# ML estimates (not calculations)

a-Si$_{23}$Ti$_{6.3}$Zr$_4$O$_{66.7}$ by ML-r²SCAN with HSE06's shift (remark: a learned potential made the glass; this method failed a lab check) => predicted Tauc optical gap 4.8 eV
a-Hf$_{18}$Y$_{11.7}$Si$_7$O$_{55.1}$N$_{8.2}$ by ML-r²SCAN with HSE06's shift (remark: a learned potential made the glass; this method failed a lab check) => predicted Tauc optical gap 4.5 eV
a-La$_{44.3}$Ba$_{1.4}$O$_{27.1}$N$_{27.1}$ by ML-r²SCAN with HSE06's shift (remark: a learned potential made the glass; this method failed a lab check) => predicted Tauc optical gap 2.6 eV
amorphous gallium-germanium-silicon (32 at.% Ga, 25 at.% Ge and 43 at.% Si) by ML-r²SCAN with HSE06's shift (remark: a learned potential made the glass; this method failed a lab check) => predicted Tauc optical gap 1.0 eV
amorphous zirconium-germanium-arsenic-selenium (40 at.% Zr, 14 at.% Ge, 22 at.% As and 24 at.% Se) by ML-r²SCAN with HSE06's shift (remark: a learned potential made the glass; this method failed a lab check) => predicted Tauc optical gap 2.1 eV
a-Si$_{18}$Ti$_{11.3}$Ca$_6$O$_{64.7}$ by ML-r²SCAN with HSE06's shift (remark: a learned potential made the glass; this method failed a lab check) => predicted Tauc optical gap 4.6 eV
a-Si$_{18.6}$P$_{9.1}$Na$_{5.3}$Ba$_{2.1}$O$_{64.9}$ by ML-r²SCAN with HSE06's shift (remark: a learned potential made the glass; this method failed a lab check) => predicted Tauc optical gap 7.0 eV
a-Nb$_{23.5}$Bi$_7$O$_{69.4}$ by ML-r²SCAN with HSE06's shift (remark: a learned potential made the glass; this method failed a lab check) => predicted Tauc optical gap 4.0 eV
a-Te$_{26.7}$Al$_8$O$_{65.3}$ by ML-r²SCAN with HSE06's shift (remark: a learned potential made the glass; this method failed a lab check) => predicted Tauc optical gap 3.7 eV
a-Si$_{20.1}$La$_{16.1}$B$_4$O$_{38.9}$N$_{20.9}$ by ML-r²SCAN with HSE06's shift (remark: a learned potential made the glass; this method failed a lab check) => predicted Tauc optical gap 4.4 eV
a-Al$_{28.8}$Y$_{11.2}$O$_{60}$ by ML-r²SCAN with HSE06's shift (remark: a learned potential made the glass; this method failed a lab check) => predicted Tauc optical gap 5.8 eV
a-Hf$_{18.3}$Zr$_{12}$Nb$_{8.5}$O$_{19.6}$N$_{41.6}$ by ML-r²SCAN with HSE06's shift (remark: a learned potential made the glass; this method failed a lab check) => predicted Tauc optical gap 2.8 eV
amorphous Si62Fe38 oxynitride with 58% N by ML-r²SCAN with HSE06's shift (remark: a learned potential made the glass; this method failed a lab check) => predicted Tauc optical gap 3.7 eV
amorphous Zr90Bi10 oxide by ML-r²SCAN with HSE06's shift (remark: a learned potential made the glass; this method failed a lab check) => predicted Tauc optical gap 4.5 eV
amorphous Zr17Se74Te9 by ML-r²SCAN with HSE06's shift (remark: a learned potential made the glass; this method failed a lab check) => predicted Tauc optical gap 1.3 eV
amorphous germanium-selenium-sulfur (30 at.% Ge, 36 at.% Se and 34 at.% S) by ML-r²SCAN with HSE06's shift (remark: a learned potential made the glass; this method failed a lab check) => predicted Tauc optical gap 1.9 eV
amorphous HfO₂-ZrO₂-SiO₂-Ta₂O₅ (molar ratio 49.2:28.9:15:7) by ML-r²SCAN with HSE06's shift (remark: a learned potential made the glass; this method failed a lab check) => predicted Tauc optical gap 5.1 eV
a-Hf$_{27.7}$Zr$_{3.3}$Si$_{2.3}$O$_{66.7}$ by ML-r²SCAN with HSE06's shift (remark: a learned potential made the glass; this method failed a lab check) => predicted Tauc optical gap 5.4 eV
amorphous germanium-tellurium-selenium (35 at.% Ge, 19 at.% Te and 46 at.% Se) by ML-r²SCAN with HSE06's shift (remark: a learned potential made the glass; this method failed a lab check) => predicted Tauc optical gap 1.0 eV
a-Si$_{27.5}$Ge$_{8.7}$O$_{46.6}$N$_{17.2}$ by ML-r²SCAN with HSE06's shift (remark: a learned potential made the glass; this method failed a lab check) => predicted Tauc optical gap 4.7 eV
amorphous Si33Se49Hf18 by ML-r²SCAN with HSE06's shift (remark: a learned potential made the glass; this method failed a lab check) => predicted Tauc optical gap 2.0 eV
amorphous Hf16Se17Te67 by ML-r²SCAN with HSE06's shift (remark: a learned potential made the glass; this method failed a lab check) => predicted Tauc optical gap 0.8 eV
a-Zr$_{17.9}$Bi$_{12}$Al$_{6.6}$O$_{63.6}$ by ML-r²SCAN with HSE06's shift (remark: a learned potential made the glass; this method failed a lab check) => predicted Tauc optical gap 3.9 eV
amorphous Mo87Al13 oxynitride with 19% N by ML-r²SCAN with HSE06's shift (remark: a learned potential made the glass; this method failed a lab check) => predicted Tauc optical gap 3.4 eV